Compound & Space group & System & Functional & Formation enthalpy [eV] \\
\hline
Li2Sn2Se3 & P-4m2 & neutral V_Se defect, Se-rich & ML-r²SCAN+rVV10 & 2.57 \\
Ba2AuF3 & P21/m & neutral V_F defect, F-rich & ML-r²SCAN+rVV10 & 6.23 \\